These calculated values have been blurred a little, so none is exact

approximate r2SCAN run on Y2O3 (space group Ia-3), Ti in interstitial configuration [+2], bixbyite, unpaired electrons: 2 finished: migration enthalpy (in all three dimensions) = 1.96 eV
approximate r2SCAN run on ZnSe, Ga interstitial [+3], zinc-blende finished: migration barrier (in all three dimensions) = 1.96 eV
approximate HSE06 run on sinoite (Si2N2O), vacancy of Si next to interstitial H (remark: the host may rearrange around v_Si–H_i(+1); the host may rearrange around v_Si–H_i(-1)) finished: E_C − ε(+1/-1) = 5.11 eV
approximate HSE06 run on monoclinic ZrO2, vacancy left by a missing O atom immediately neighbouring the O vacancy finished: stabilization energy of the pair in v_O(0) + v_O(0) → v_O–v_O(0) = -0.15 eV
approximate r2SCAN run on AlAs, interstitially diffusing Au [-1], zinc-blende finished: diffusion barrier (in all three dimensions) = 0.63 eV
approximate HSE06 run on 2H-AlN, O-on-N substitution with one Y atom in place of a host Al atom as its nearest neighbour finished: energy of the +1/-1 transition above the valence band top = 4.95 eV
approximate HSE06 run on α-quartz SiO2 (space group P3221), Sn_Si-F_i complex (remark: Sn_Si–F_i can rearrange into a lower defect; F_i can rearrange into a lower defect) finished: fixed-charge binding energy for Sn_Si(0) + F_i(-1) → Sn_Si–F_i(-1) = 0.68 eV
approximate r2SCAN run on Al2O3 (space group C2/m), migration of interstitial Ge, θ-phase, charge 0 finished: migration enthalpy (along [0 1 0]) = 0.01 eV